Neural-network predictions for possibly hypothetical materials (not calculations).

Calculations on CuLa2N3Pt4 (001) (No. 99) with ML-r2SCAN yield a surface energy of 1.32 J/m2. With ML-r2SCAN, we obtain for AlAs4KSi2 (No. 7) a bulk modulus of 45.0 GPa. Calculations on BaCl2O4 (No. 227) with ML-r2SCAN+U yield a shear modulus of 12.7 GPa. Calculations on NbS3SeTa9 (No. 99) with ML-r2SCAN+rVV10 yield a predicted band gap of 0.00 eV. Calculations on glassy Ta0.61Al0.34P0.05O2.16 with ML-r2SCAN+rVV10 (remark: a learned potential made the glass) yield a Young's modulus of 94 GPa. With ML-r2SCAN+rVV10, we obtain for Ga2GeTe (I-42d) (temperature: 300) a mean lattice thermal conductivity with one isotope of each element at 300 K by the Boltzmann equation in r2SCAN of 11.3 W/(m K). Calculations on the (131) surface of Sn6Ta4OMo (Cm) with ML-r2SCAN yield a surface energy of 1.08 J/m2. With ML-r2SCAN, we obtain for Cl6GeInRb (No. 2) (remark: without LO-TO splitting) a top optical phonon of 317 cm-1. With ML-r2SCAN+rVV10, we obtain for glassy Si0.64Al0.36OxNy (N/(N+O) = 0.62) (remark: a learned potential made the glass) a density of 2.97 g/cm³. Calculations on amorphous Hf36Sb20Te44 with ML-r2SCAN+rVV10 (remark: a learned potential made the glass) yield a Young's modulus of 44.5 GPa. With ML-r2SCAN+U, we obtain for MnO5V4 (No. 194) a predicted band gap of 1.85 eV. With ML-r2SCAN+rVV10, we obtain for Cl12Ga3NaS8 (No. 5) an energy of formation of -0.92 eV/atom. With ML-r2SCAN, we obtain for Na3NbTe4 (100) (No. 82) a surface energy of 0.17 J/m2. Calculations on AlEr3Mg2 (01-12) (No. 164) with ML-r2SCAN yield a work function of 3.65 eV. Calculations on CsF7SrZr (No. 63) with ML-r2SCAN yield a mean electron mass of 10.3 m_e. Calculations on In2N2O3SiSr (011) (No. 19) (from the bulk band edges) with ML-r2SCAN yield an ionization energy of 5.13 eV. Calculations on antisite Si on the C sublattice in CSi (No. 186) with ML-DD-RSH-CAM (remark: further charges may be stable) yield a transition level above valence band (+1/0) of 0.44 eV. With ML-r2SCAN, we obtain for CaGeP2 (001) (No. 122) (from the bulk band edges) an ionization energy of 4.59 eV. With ML-HSE06 with spin–orbit coupling, we obtain for the junction between AlP and GaSb0.0625As0.9375 grown on Al0.875Ga0.125P(001) (remark: this method failed a lab check) an electron barrier from the first layer into the second of 0.47 eV. With ML-r2SCAN, we obtain for LaNi3Zn2 (No. 173) a plasma frequency of 3.39 eV. Calculations on Al4BaO17Sr4 (No. 47) with ML-r2SCAN yield a bulk modulus of 106 GPa. With ML-r2SCAN, we obtain for Au2Ca3Pt2 (No. 71) a plasma frequency of 3.96 eV. Calculations on the (211) surface of Si3N4 (Fd-3m) with ML-r2SCAN yield an ionization energy of 5.73 eV. With ML-r2SCAN, we obtain for LaY2Pd9 (R-3m) a plasma frequency of 2.90 eV.